tetragonal Np(As₂S₆)₂ [I4₁/a]; ML-r2SCAN; Debye temperature of the mean phonon frequency: 409 K
monoclinic SrB₂(P₂O₇)₂ [Pm]; ML-r2SCAN; Debye temperature of the mean phonon frequency: 1125 K
tetragonal SrCl₂F₈ [I422]; ML-r2SCAN+rVV10; Debye temperature of the mean phonon frequency: 496 K
Y3CeO6 [Cmc21]; ML-r2SCAN; Debye temperature of the mean phonon frequency: 571 K